formula & space group & case & theory & ionization energy [eV] \\
\hline
orthorhombic Bi3PO6 & Cmc2_1 & (110) surface, from the bulk band edges & ML-hybrid DFT (HSE06) & 5.86 \\
rhombohedral CsFe(CO3)2 & R-3 & (11-20) surface, from the bulk band edges & ML-hybrid DFT (HSE06) & 7.89 \\
NaNH2 & P21/m & (111) surface, from the bulk band edges & ML-hybrid DFT (HSE06) & 4.75 \\
orthorhombic BaScAgSe3 & P2_12_12_1 & (010) surface, from the bulk band edges & ML-r²SCAN+rVV10 & 4.49 \\
InNbO4 & C2/c & (10-1) surface, from the bulk band edges & ML-DFT (r2SCAN) & 7.62 \\
trigonal zinc(II) iodide & P-3m1 & (0001) surface, from the bulk band edges & ML-hybrid DFT (HSE06) & 6.67 \\
hexagonal LaPa7O19 & P-6c2 & (11-24) surface, from the bulk band edges & ML-DFT (r2SCAN) & 6.48 \\
orthorhombic CsNaCr4Bi2O16 & Cmc2_1 & (001) surface, from the bulk band edges & ML-DFT (r2SCAN) & 7.19 \\
tetragonal ZnInAlSe4 & I-4 & (101) surface, from the bulk band edges & ML-hybrid DFT (HSE06) & 6.72 \\
triclinic YSc17Ir6O36 & P1 & (210) surface, from the bulk band edges & ML-DFT (r2SCAN) & 4.81 \\
tetragonal Ga2SnS & I-42d & (110) surface, from the bulk band edges & ML-hybrid DFT (HSE06) & 5.00 \\
Cu2Si4S3O6 & P3m1 & (10-11) surface, from the bulk band edges & ML-r²SCAN+rVV10 & 5.76 \\